formula, space group, system, method, remark, result
rock-salt NaI (100)/monoclinic Gd₃BiO₃ (100) interface, -, -, ML-r²SCAN+rVV10, this method failed a lab check, work of separation 0.54 J m-2
monoclinic La₄IrAu₂ intermetallic, #12, -, ML-r2SCAN meta-GGA, -, predicted Eg 0.00 eV
α-Ga₂O₃ (112̄0) contacted by PdZn, -, -, ML-r²SCAN with HSE06 band edges, this method failed a lab check, electron Schottky barrier 0.86 eV
rock-salt MgO (100) contacted by cubic LaRu₂ (110), -, -, ML-r²SCAN+rVV10 with HSE06 band edges, this method failed a lab check, electron Schottky barrier 2.73 eV
monoclinic MgCdZn₂As₄ (magnesium cadmium zinc arsenide), #4, -, ML-HSEsol, -, predicted Eg 0.94 eV
monoclinic Fe₅CoGa₆ intermetallic, #10, (101) slab, ML-RPBE, -, RPBE ΔE_ads(*H) -0.38 eV
Ti8Nb4N3, R-3m, -, ML-r2SCAN meta-GGA, -, predicted Eg 0.00 eV
tetragonal MgNi₆Ga₅ intermetallic, #99, -, ML-r2SCAN meta-GGA, -, ħω_p 5.89 eV